Values estimated by a neural network for known or invented materials.

Calculations on triclinic RbAg2VSeS3 in P1, #1 with ML-r²SCAN+rVV10 yield a shear modulus of elasticity of 8.8 GPa.
Calculations on crystalline Mo3AlN4 on amorphous HfO2 with 4.5 O/nm² between them with ML-r2SCAN meta-GGA (remark: a learned potential made the glass) yield an unrelaxed work of separation of 4.28 J m⁻².
Calculations on monoclinic Al2GeBr8 (010) in C2/m, #12 with an ML model of the study of adsorption in HSE06+D4 (starting from r²SCAN+rVV10's structures) yield an E_ads of CO (HSE06+D4) of -0.23 eV.
Calculations on the Sr5Si3/4H-SiC (000-1) interface with ML-r²SCAN with HSE06 band edges (remark: this method failed a lab check) yield a Schottky barrier Φn of 2.41 eV.
Calculations on Si9Sb23Te6S62 glass with ML-HSE06 hybrid DFT (remark: a learned potential made the glass) yield an estimated energy gap excluding band tails of 2.25 eV.
Calculations on orthorhombic AgTeSe in Pmn21, #31 with ML-DFT (PBEsol) yield a room-temperature resistivity of 45.2 micro-ohm cm.
Calculations on monoclinic Ag4HgGe2S7 in Cc, #9 with ML-r2SCAN meta-GGA (remark: without LO-TO splitting) yield a highest phonon wavenumber at q = 0 (without LO–TO splitting) of 413 1/cm.
With ML-r2SCAN meta-GGA, we obtain for amorphous P95B5 oxynitride with 29% N (remark: a learned potential made the glass) a dielectric constant κ (static) of 5.42.
Calculations on amorphous Lu$_{21.8}$Zr$_{9.5}$Y$_{4.4}$Na$_4$O$_{60.3}$ with ML-r²SCAN with HSE06's shift (remark: a learned potential made the glass; this method failed a lab check) yield an estimated Eg (Tauc) of 5.19 eV.
Calculations on PrSc7Si7 in P63/mcm with ML-r2SCAN meta-GGA yield a bulk modulus of 94 GPa.
With ML-r2SCAN meta-GGA, we obtain for the interface between crystalline Ru3Rh and a-HfSiO4, with 2 interfacial O atoms per nm² (remark: a learned potential made the glass) an unrelaxed work of separation of 0.93 J m⁻².
Calculations on a dilute Sc solute in Ti in Im-3m with ML-r2SCAN meta-GGA yield a solution energy referenced to the solute's elemental chemical potential of 0.56 eV.